Machine-learning estimates, not calculations

crystal & functional & work of separation [J/m²] \\
\hline
Pm-3m FeNi3(111) on P-6m2 WN(0001) & estimated r²SCAN+rVV10 & 5.5 \\